Estimated by a model fitted to DFT

Fm-3m Al(110) on Pm-3m ZrRu(110) was studied in ML-estimated r2SCAN+rVV10, where its work of separation equals 3.21 J/m². Within ML-estimated r2SCAN+rVV10, VRh3(110) (Pm-3m) on a Nb2O5(100) (C2/c) substrate (remark: this method failed a lab check: work of separation) is found to have a work of separation of 2.29 J/m². Within ML-estimated r2SCAN+rVV10, P63/mmc CaIn2P2(0001) on R-3m RbDyO2(0001) is found to have a work of separation of 0.4 J/m². Fm-3m Au(110) on P63/mmc Ru(10-10) was studied in ML-estimated r2SCAN+rVV10, where its work of separation equals 3.2 J/m². Within ML-estimated r2SCAN+rVV10, VN(100) (Fm-3m) on a Co2FeAl(110) (Fm-3m) substrate is found to have a work of separation of 2.54 J/m². La3TaO7(110) (Cmcm) on an AlAs(111)B (F-43m) substrate was studied in ML-estimated r2SCAN+rVV10, where its work of separation equals 2.17 J/m². Within ML-estimated r2SCAN+rVV10, Cmcm ZrSi2(010) on R-3m RbLuSe2(0001) (remark: this method failed a lab check: work of separation) is found to have a work of separation of 0.4 J/m². Cu(110) (Fm-3m) on a V6Si5(010) (Ibam) substrate was studied in ML-estimated r2SCAN+rVV10, where its work of separation equals 3.26 J/m². Within ML-estimated r2SCAN+rVV10, I4/mcm Ta2Si(101) on P4/mbm Hf3Ge2(111) is found to have a work of separation of 3.6 J/m². Fm-3m TaC(100) on Fm-3m ScB12(111) was studied in ML-estimated r2SCAN+rVV10, where its work of separation equals 3.15 J/m². Within ML-estimated r2SCAN+rVV10, LiCl(100) (Fm-3m) on a UO2F2(0001) (R-3m) substrate is found to have a work of separation of 0.25 J/m². Within ML-estimated r2SCAN+rVV10, Rh(110) (Fm-3m) on a TaSe3(10-1) (P2_1/m) substrate is found to have a work of separation of 1.51 J/m². Within ML-estimated r2SCAN+rVV10, AgMg(110)/SiO2(111) (α-cristobalite structure) (remark: this method failed a lab check: a work of adhesion's change between two substrates) is found to have a work of separation of 0.94 J/m². HfMo2(111) (Fd-3m) on a SnSe(100) (Pnma) substrate was studied in ML-estimated r2SCAN+rVV10 (remark: this method failed a lab check: work of separation), where its work of separation equals 2.96 J/m². Within ML-estimated r2SCAN+rVV10, Hf5Ge3(10-10) (P6_3/mcm) on a BaPd(010) (Cmcm) substrate is found to have a work of separation of 1.87 J/m². IrO2(100) (P4_2/mnm) on a CaGe2O5(010) (P-1) substrate was studied in ML-estimated r2SCAN+rVV10 (remark: this method failed a lab check: work of separation), where its work of separation equals 1.62 J/m². In(110) (I4/mmm) on an Ag3Sn(001) (Pmmn) substrate was studied in ML-estimated r2SCAN+rVV10, where its work of separation equals 1.18 J/m². F-43m SiC(110) on I-42m Cu2CdSiTe4(110) was studied in ML-estimated r2SCAN+rVV10, where its work of separation equals 1.1 J/m². Within ML-estimated r2SCAN+rVV10, WN(10-10) (P-6m2) on a NaLuS2(0001) (R-3m) substrate (remark: this method failed a lab check: work of separation) is found to have a work of separation of 0.51 J/m². FePd(001) (P4/mmm) on a Ga2O3(100) (C2/m) substrate was studied in ML-estimated r2SCAN+rVV10 (remark: this method failed a lab check: work of separation), where its work of separation equals 1.81 J/m². Cu2CdSiTe4(103) (I-42m) on a GeTe(11-20) (R3m) substrate was studied in ML-estimated r2SCAN+rVV10, where its work of separation equals 0.42 J/m². Within ML-estimated r2SCAN+rVV10, Cu(110) (Fm-3m) on a Ta2N(0001) (P-31m) substrate is found to have a work of separation of 4.43 J/m². IrO2(100) (P4_2/mnm) on a LaAlO3(110) (Pm-3m) substrate was studied in ML-estimated r2SCAN+rVV10 (remark: this method failed a lab check: work of separation), where its work of separation equals 3.24 J/m². Within ML-estimated r2SCAN+rVV10, F-43m CdSe(110) on I4/mmm KrF2(101) is found to have a work of separation of 0.32 J/m². ZrSe2(0001) (P-3m1) on a BaSi2O5(100) (Pnma) substrate was studied in ML-estimated r2SCAN+rVV10, where its work of separation equals 0.23 J/m². Within ML-estimated r2SCAN+rVV10, La2Sn2O7(100) (Fd-3m) on a LiBr(100) (Fm-3m) substrate is found to have a work of separation of 0.58 J/m². Within ML-estimated r2SCAN+rVV10, TiAl(001) (P4/mmm) on an AlInAs2(100) (P-4m2) [zincblende (110)] substrate (remark: this method failed a lab check: work of separation) is found to have a work of separation of 2.99 J/m². C(111) (Fd-3m) on a RbNdS2(10-11) (R-3m) substrate was studied in ML-estimated r2SCAN+rVV10, where its work of separation equals 0.55 J/m². Ti3SiC2(0001) (P6_3/mmc) on a La2O2S(0001) (P-3m1) substrate was studied in ML-estimated r2SCAN+rVV10 (remark: this method failed a lab check: work of separation), where its work of separation equals 2.08 J/m². Within ML-estimated r2SCAN+rVV10, SrMg(110) (Pm-3m) on a CaH2(001) (Pnma) substrate (remark: this method failed a lab check: work of separation) is found to have a work of separation of 1.03 J/m². Within ML-estimated r2SCAN+rVV10, P6/mmm SrAg5(11-21) on Pm-3m NbIr3(111) is found to have a work of separation of 2.81 J/m². HfB2(10-11) (P6/mmm) on an YSi2(10-11) (P6/mmm) substrate was studied in ML-estimated r2SCAN+rVV10, where its work of separation equals 2.27 J/m².